Machine-learning estimates, not calculations

4H-SiC (P63mc), C on Si's site next to Sb on C's site
functional: ML-estimated hybrid DFT (HSE06)
binding energy (positive if they attract) (Fermi level at the conduction band's bottom): 1.79 eV

HfO2 (Pca21), interstitial C atom neighboring a Ta-for-Hf substitution
functional: ML-hybrid DFT (HSE06)
binding energy (positive if they attract) (Ta_Hf(+1) + C_i(+2) → Ta_Hf–C_i(+3)): 0.23 eV